Neural-network predictions for known or invented materials.

With ML-r²SCAN with HSE06 band edges, we obtain for C vacancy in C6H15BrN2O4 (P21) (remark: further charges may be stable) a (0/−) acceptor level above the valence band of 3.91 eV.
Calculations on P on Si's site in SiO2 (Cc) with ML-HSE06 (remark: further charges may be stable) yield a (0/−) acceptor level above the valence band of 6.07 eV.